A fitted model's guesses for materials that may not exist (not simulated directly)

monoclinic Cr2Mg3O8 in No. 5 by ML-r2SCAN+U => mean-field transition temperature T_MF 58 K
amorphous In55Ga36Al9 oxide by ML-r2SCAN with HSE06's shift (remark: a learned potential made the glass; this method failed a lab check) => real part of the refractive index at 633 nm 2.004
orthorhombic CrNiSr in No. 62 by ML-r2SCAN => reflectivity (650 nm) 50.1 %
tetragonal SnHf2Sc in No. 123 by ML-r2SCAN => DOS at the Fermi level 0.85 per eV per atom
orthorhombic Au5Cu4Fe6Sc9Y6 in No. 35 by ML-r2SCAN => absorptive part of the interband relative permittivity at 3 eV 11.1
K2NiMn3 in Cmmm by ML-r2SCAN => avg. Im ε_inter for λ from 800 to 2500 nm 15.9
LaBTeAs2 in P-1, at 300 K by ML-r2SCAN+rVV10 => median speed of heat-carrying phonons 1.82 km s⁻¹
tetragonal Mn3Pt4TaY2 in No. 115 by ML-r2SCAN => C11 176 GPa
film of orthorhombic PtF4(010) on cubic CaF2(111), fit 2 by ML-r2SCAN+rVV10 => closest atomic contact across the interface 2.13 Å
tetragonal Ag2AlCa2 in No. 127 by ML-r2SCAN => absorptive part of the interband relative permittivity at 1.25 eV 22.5
orthorhombic Sr5TeSe4 in No. 71 by ML-r2SCAN+rVV10 shifted to the HSE06 gap => estimated blueshift of the absorption onset from the bandgap 0.644 eV
tetragonal RhY2ScSr in No. 123 by ML-r2SCAN => lateral contraction ratio ν 0.297
Ni2MnWO6 in R3 by ML-r2SCAN+U => F_vib including zero-point energy at 1000 K -216 meV atom⁻¹
InGeS3 in P-31m by ML-HSE06 => double refraction 0.494
monoclinic IrPt2Se6 in No. 12 by ML-r2SCAN+rVV10 => C12 35 GPa
tetragonal Ga2ZrLi in No. 123 by ML-r2SCAN => E 154 GPa